Within ML-r2SCAN shifted to the HSE06 gap, orthorhombic RbAsNF11 (Pnma) is found to have an absorption coefficient at 589 nm from direct transitions of 0.0 per μm.

Within ML-r2SCAN+rVV10 shifted to the HSE06 gap, K2ReCl6 (Fm-3m) is found to have a direct absorption edge (α = 10 μm⁻¹) of 3.60 eV.

P63/mmc NbSe2(0001) on Fm-3m GeTe(111) was studied in ML-r2SCAN+rVV10 with HSE06 band edges (remark: this method failed a lab check), where its p-type SBH equals -0.22 eV.

Within ML-DFT (r2SCAN), tetragonal Ti2MnFeRh2Al2 (P-4m2) is found to have a fraction of incident sunlight absorbed by an opaque specimen of 47.2 %.